Estimated by a model fitted to DFT

With ML-HSE06, we obtain for Ru_i [+2] in zinc-blende ZnS a migration barrier of 1.33 eV. With surrogate HSE06, we obtain for a complex of a tin atom occupying a magnesium site and a magnesium vacancy in rock-salt MgO (remark: shallow levels aren't counted) a location of ε(+1/0) above the valence band edge of 0.45 eV. With ML-HSE06, we obtain for substitutional Si on the Zr sublattice paired with a W atom occupying a Zr site in monoclinic ZrO2 a defect-pair binding energy for Si_Zr(-1) + W_Zr(-1) → Si_Zr–W_Zr(-2) of 0.1 eV. Calculations on migration of interstitial Se in CaF2 in Fm-3m (fluorite-type, charge 0) with ML-estimated r2SCAN yield a migration barrier of 0.7 eV. With ML-predicted HSE06, we obtain for a complex of Cu on the Hf site and Na on the Hf site in monoclinic HfO2 (remark: shallow levels aren't counted) a E(-1/-2) − E_VBM of 1.12 eV. With ML-predicted HSE06, we obtain for substitutional F on the C sublattice paired with a Li_i interstitial in cubic diamond (C) (remark: shallow levels aren't counted) a E(+2/+1) − E_VBM of 0.85 eV. With estimated HSE06, we obtain for the nearest-neighbour pair of K at a site normally held by In and Al substituting for Zn in InGaZnO4 in P2/m (an ordered alloy) (remark: shallow levels aren't counted) a ε(+2/+1) − E_V of 0.03 eV. With ML-HSE06, we obtain for the +1 state of interstitial Ru in Si2N2O in Cmc21 (orthorhombic) a migration barrier of 0.64 eV. Calculations on the 0 state of interstitial Mn atoms in Cu2O (cuprite) with ML-r2SCAN yield a rate-limiting migration barrier of 0.47 eV. With surrogate HSE06, we obtain for the Be_B-In_B complex in bulk hexagonal BN a binding energy with pair and constituents neutral of 1.13 eV. Calculations on N migration by the interstitial mechanism in SiC in P63mc (4H, charge +1) with estimated r2SCAN yield a migration enthalpy of 2.56 eV. Calculations on the K_i-N_i pair in cubic BAs in F-43m with ML-HSE06 yield a reaction energy gain for K_i(+1) + N_i(-1) → K_i–N_i(0) of 1.19 eV. With surrogate HSE06, we obtain for a Sn atom occupying an In site beside O at an In site in bixbyite In2O3 in Ia-3 (remark: shallow levels aren't counted) a CBM-referenced depth of ε(+2/+1) of 0.78 eV. With ML-estimated HSE06, we obtain for the nearest-neighbour pair of a single Ca atom replacing Zn and an interstitial Mn atom in wurtzite ZnO in P63mc a stabilization energy of the pair in Ca_Zn(0) + Mn_i(0) → Ca_Zn–Mn_i(0) of 0.14 eV. With estimated HSE06, we obtain for a nearest-neighbor pair of a V_O vacancy and In at a Ge site in alpha-quartz GeO2 a binding energy of the neutral pair of 2.5 eV. Calculations on Fe substituting for Al next to a Cu interstitial in α-Al2O3 with surrogate HSE06 yield a binding energy of the complex formed via Fe_Al(-1) + Cu_i(+1) → Fe_Al–Cu_i(0) of 1.12 eV. Calculations on the nearest-neighbour pair of an extra N atom between lattice sites and Al at a site normally held by Si in alpha-quartz SiO2 with ML-HSE06 yield a binding energy (positive if they attract) (Al_Si(-1) + N_i(+1) → Al_Si–N_i(0)) of 1.78 eV. With ML-estimated HSE06, we obtain for a nearest-neighbor pair of a H_i interstitial and Mg on the Si site in zircon-type HfSiO4 (remark: shallow levels aren't counted) a ε(-1/-3) − E_V of 5.79 eV. Calculations on a nearest-neighbor pair of zinc replacing a scandium atom and manganese replacing a scandium atom in bixbyite Sc2O3 with surrogate HSE06 yield a pair binding energy at total charge -2 of -0.05 eV. With ML-predicted r2SCAN, we obtain for the interstitial Fe atom in charge state 0 in HfZrO4 in Pc (ordered ferroelectric) a migration energy of 1.49 eV. With surrogate HSE06, we obtain for the Ni_Si-N_i pair in SiGe, ordered as zinc blende (the real alloy is random) an energy gain upon Ni_Si(-1) + N_i(-1) → Ni_Si–N_i(-2) of 0.38 eV. Calculations on a complex of substitutional gallium on the lanthanum sublattice and tin in place of one lanthanum atom in hexagonal La2O3 in P-3m1 with surrogate HSE06 yield a binding energy with the Fermi level at mid-gap of 0.32 eV. With surrogate HSE06, we obtain for a complex of La on the Sn sublattice and Al on the Sn sublattice at nearest-neighbour separation in rutile SnO2 in P42/mnm a binding energy, neutral complex from neutral partners of 1.14 eV. With surrogate HSE06, we obtain for a Sn atom occupying a Ge site next to a C atom at an interstitial site in diamond-cubic Ge a binding energy (Fermi level at the conduction band's bottom) of 0.16 eV.